# Approximate values from a learned model (not first-principles results)

ML-DFT (r2SCAN) predicts that BP(001) contacted by PtGe has an interface energy of 0.82 J/m².
ML-DFT (r2SCAN) gives AlSb(001) contacted by TaN an interface energy of -0.82 J/m².
ML-DFT (r2SCAN) predicts that GaN(0001) contacted by Mo₃Ga has an interface energy of 2.00 J/m².
ML-DFT (r2SCAN) predicts that In₂AsP(001) contacted by ScGa₃ has an interface energy of 0.14 J/m².
ML-DFT (r2SCAN) predicts that AlGaN₂(0001) contacted by Mg₂Er has an interface energy of -0.58 J/m².
ML-DFT (r2SCAN) gives Hf2Cu on 4H-SiC(0001) an interface energy of 1.00 J/m².
ML-DFT (r2SCAN) predicts that InGaP₂(110) contacted by InBi has an interface energy of 0.51 J/m².
ML-DFT (r2SCAN) gives AlN(000-1) contacted by Eu an interface energy of 1.08 J/m².
ML-DFT (r2SCAN) predicts that InGaP₂(001) contacted by PtCoO₂ has an interface energy of -1.84 J/m².
ML-DFT (r2SCAN) predicts that Pt7Cu on Si(001), with segregated Se has an interface energy of -2.55 J/m².
ML-DFT (r2SCAN) gives LaTe on Cd2SeTe(110) an interface energy of -0.47 J/m².
ML-DFT (r2SCAN) predicts that ZnTe(001) contacted by Ca₂In has an interface energy of -1.75 J/m².